Surrogate-model predictions

compound & symmetry & case & method & remark & result \\
\hline
wurtzite AlN & - & extra Li atom between lattice sites adjacent to one Br atom in place of a host N atom & estimated HSE06 & - & complex binding energy for total charge -1 0.96 eV \\
β-Ga2O3 & - & As on O's site next to Si on Ga's site & ML-estimated HSE06 & - & complex binding energy with E_F at the conduction band's bottom 0.45 eV \\
Hf0.5Zr0.5O2 in hafnia's polar orthorhombic form, with Hf and Zr in alternate (001) planes & - & substitutional silver on the zirconium sublattice paired with boron at a hafnium site & ML-predicted HSE06 & shallow levels aren't counted & -2/-3 ionization level above the VBM 1.98 eV \\
alpha-quartz SiO2 & P3221 & As on Si's site next to interstitial Be & estimated HSE06 & - & binding energy for As_Si(-1) + Be_i(+2) → As_Si–Be_i(+1) 4.23 eV \\
rutile TiO2 & P42/mnm & Cr_i defect next to the Te_O substitutional defect & ML-HSE06 & - & stabilization energy of the pair in Te_O(0) + Cr_i(+3) → Te_O–Cr_i(+3) 0.24 eV \\
diamond cubic Si & Fd-3m & C_i-Cl_i complex & ML-HSE06 & shallow levels aren't counted & transition level above valence band (+1/0) 0.46 eV \\
zinc-blende GaSb & F-43m & Cd_Ga-Sr_Ga complex & ML-estimated HSE06 & - & energy released by the reaction Cd_Ga(-1) + Sr_Ga(-1) + 2 h⁺ → Cd_Ga–Sr_Ga(0) 0.01 eV \\
monoclinic HfO2 & - & As on O's site next to interstitial Na & surrogate HSE06 & shallow levels aren't counted & transition level below conduction band (+2/0) 3.49 eV \\